Estimated by a model fitted to DFT

| Crystal | Symmetry | Case | Functional | Remark | Result |
|---|---|---|---|---|---|
| A-type La2O3 | - | indium-vacancy pair (In_La–V_O) | ML-predicted HSE | shallow levels aren't counted | charge-state transition level (+2/0) referenced to the VBM 3.78 eV |
| monoclinic HfO2 | P2_1/c, #14 | manganese-nitrogen pair (Mn_Hf–N_O) | ML-HSE | - | binding energy E_b (energy released on pairing) for Mn_Hf^{0} + N_O^{-1} → (Mn_Hf–N_O)^{-1} 0.52 eV |
| Si | - | silver-lithium pair (Ag_Si–Li_i) | ML-predicted HSE | - | binding energy E_b (energy released on pairing) for neutral pair from neutral constituents 1.2 eV |
| α-Al2O3 | - | carbon-niobium pair (C_O–Nb_Al) | ML-estimated HSE | shallow levels aren't counted | charge-state transition level (+6/+5) referenced to the VBM 0.8 eV |
| 4H-SiC | - | copper-germanium pair (Cu_C–Ge_Si) | ML-HSE | shallow levels aren't counted | charge-state transition level (+1/0) referenced to the VBM 0.62 eV |
| β-Si3N4 | P6_3/m, #176 | lutetium-silicon pair (Lu_Si–Si_N) | estimated HSE | shallow levels aren't counted | charge-state transition level (+2/+1) referenced to the VBM 1.72 eV |
| anatase TiO2 | - | beryllium-phosphorus pair (Be_Ti–P_Ti) | ML-estimated HSE | - | binding energy E_b (energy released on pairing) for neutral pair from neutral constituents 2.9 eV |
| GaN | - | cadmium-niobium pair (Cd_Ga–Nb_Ga) | surrogate HSE | - | binding energy E_b (energy released on pairing) for Cd_Ga^{-1} + Nb_Ga^{+2} → (Cd_Ga–Nb_Ga)^{+1} 1.13 eV |
| ZnO | - | aluminum-cadmium pair (Al_Zn–Cd_Zn) | ML-predicted HSE | - | binding energy E_b (energy released on pairing) for Fermi level in the middle of the gap 0.09 eV |
| Y2O3 | Ia-3 | Cl migration by the vacancy mechanism, bixbyite, on O's site, paired with a vacancy of O, charge +1 | surrogate HSE | - | migration barrier 2.79 eV |
| Y3Al5O12 | Ia-3d | Cu migration by the interstitial mechanism, garnet, charge 0 | ML-estimated HSE | - | migration barrier 0.34 eV |
| C | Fd-3m | Al on C's site next to interstitial Na | estimated HSE | - | binding energy E_b (energy released on pairing) for neutral pair from neutral constituents 5.73 eV |
| wurtzite BeO | P63mc | Cu on Be's site next to F on O's site | ML-predicted HSE | - | binding energy E_b (energy released on pairing) for neutral pair from neutral constituents 5.89 eV |
| Ge | - | pair made of substitutional silicon and a vanadium interstitial | ML-estimated HSE | - | binding energy E_b (energy released on pairing) for Si_Ge^{0} + vanadium_i^{+2} → (Si_Ge–vanadium_i)^{+2} 0.04 eV |
| ZrO2 | P21/c | W migration by the interstitial mechanism, monoclinic, charge +1 | ML-predicted r²SCAN | - | migration barrier 2.89 eV |
| zircon-type HfSiO4 | - | nitrogen-titanium pair (N_O–Ti_Hf) | estimated HSE | - | binding energy E_b (energy released on pairing) for N_O^{+5} + Ti_Hf^{0} → (N_O–Ti_Hf)^{+5} 0.6 eV |
| MgO | - | lithium-tin pair (Li_Mg–Sn_Mg) | ML-predicted HSE | - | binding energy E_b (energy released on pairing) for neutral pair from neutral constituents 4.65 eV |
| ordered Hf0.5Zr0.5O2 | Pc, #7 | gallium-titanium pair (Ga_Hf–Ti_Zr), ordered alloy | surrogate HSE | - | binding energy E_b (energy released on pairing) for Fermi level in the middle of the gap 0.2 eV |
| wurtzite AlN | P63mc | interstitial Be next to interstitial C | surrogate HSE | shallow levels aren't counted | charge-state transition level (+4/+2) referenced to the VBM 0.62 eV |
| InGaZnO4 | P2/m, #10 | calcium-sulfur pair (Ca_Ga–S_O), ordered alloy | estimated HSE | - | binding energy E_b (energy released on pairing) for Ca_Ga^{-1} + S_O^{0} → (Ca_Ga–S_O)^{-1} -0.06 eV |
| alpha-quartz SiO2 | - | tellurium-copper pair (Te_O–Cu_i) | ML-estimated HSE | - | binding energy E_b (energy released on pairing) for Te_O^{0} + Cu_i^{-1} → (Te_O–Cu_i)^{-1} 1.21 eV |
| beta-Ga2O3 | - | germanium-selenium pair (Ge_Ga–Se_O) | surrogate HSE | shallow levels aren't counted | charge-state transition level (+3/+1) referenced to the VBM 0.97 eV |
| ZnSe | - | vacancy-mediated rhenium diffusion on the zinc sublattice, +1 charge state | surrogate r²SCAN | - | migration barrier 1.94 eV |
| h-BN | - | yttrium-nickel pair (Y_B–Ni_i) | ML-predicted HSE | - | binding energy E_b (energy released on pairing) for neutral pair from neutral constituents 1.09 eV |
| CdTe | - | arsenic-nitrogen pair (As_Te–N_i) | estimated HSE | - | binding energy E_b (energy released on pairing) for neutral pair from neutral constituents 1.17 eV |